Surrogate-model predictions

According to ML-predicted HSE06, a complex of the Na interstitial and a single Na interstitial at nearest-neighbour separation in silicon has a stabilization energy of the pair in Na_i(+1) + Na_i(+1) → Na_i–Na_i(+2) of -0.36 eV. According to ML-HSE06, the C_S substitutional defect next to one Na atom in place of a host Mo atom in bulk 2H-MoS2 has a charge-conserving binding energy for C_S(0) + Na_Mo(-1) + h⁺ → C_S–Na_Mo(0) of 1.91 eV. At the ML-predicted HSE06 level, a cobalt atom at an interstitial site beside sulfur on the oxygen site in monoclinic HfO2 shows an energy gain upon S_O(+2) + Co_i(+2) → S_O–Co_i(+4) of -0.54 eV. At the estimated HSE06 level, substitutional Cl on the O site adjacent to a single Cd atom replacing Zr in monoclinic ZrO2 in P21/c shows a binding energy with pair and constituents neutral of 4.97 eV. At the surrogate HSE06 level, a nearest-neighbor pair of a beryllium atom at an interstitial site and tantalum substituting for gallium in wurtzite GaN shows an association energy for Ta_Ga(+2) + Be_i(+2) → Ta_Ga–Be_i(+4) of -1.7 eV. At the surrogate HSE06 level, N on the O site beside an Al atom occupying a Zn site in wurtzite ZnO shows a binding energy (positive if they attract) (Al_Zn(+1) + N_O(-1) → Al_Zn–N_O(0)) of 0.85 eV. According to surrogate HSE06, the As-on-Si substitution immediately neighbouring the Sb-on-Si substitution in 4H-SiC has a binding energy of the neutral pair of -0.06 eV. At the ML-estimated HSE06 level, Hf on Si's site next to Nb on Si's site in alpha-quartz SiO2 in P3221 shows a neutral binding energy of 0.23 eV. At the surrogate HSE06 level, the As_B-Cl_i pair in cubic BAs in F-43m shows a defect-pair binding energy for As_B(+1) + Cl_i(+1) → As_B–Cl_i(+2) of 0.33 eV. According to surrogate HSE06, a nearest-neighbor pair of a Ti_Hf substitution and Ta on the Si site in hafnon, HfSiO4 has a complex binding energy for total charge -1 of 0.73 eV. According to estimated HSE06, the In_B-B_i complex in bulk hexagonal BN has a reaction energy gain for In_B(0) + B_i(0) → In_B–B_i(0) of 2.3 eV. According to ML-estimated HSE06, a Te atom occupying an As site beside Sr replacing a Ga atom in zinc-blende GaAs has an equilibrium binding energy at mid-gap of 0.43 eV. According to ML-predicted HSE06, Ta at a site normally held by Al as a nearest neighbour of a vacant N site in w-AlN has a charge-conserving binding energy for Ta_Al(0) + v_N(-2) → Ta_Al–v_N(-2) of 3.57 eV. At the ML-predicted HSE06 level, a complex of Sn substituting for Al and Cl at a site normally held by O at nearest-neighbour separation in α-Al2O3 shows a pair binding energy at total charge -2 of 1.06 eV. At the estimated HSE06 level, the Li interstitial in the first coordination shell of the Sb_Ca substitutional defect in fluorite CaF2 shows a binding energy (positive if they attract) (between neutral defects) of 3.5 eV. According to surrogate HSE06, manganese on the magnesium site next to interstitial copper in rock-salt MgO has a binding energy (positive if they attract) (Mn_Mg(0) + Cu_i(+2) → Mn_Mg–Cu_i(+2)) of 0.61 eV.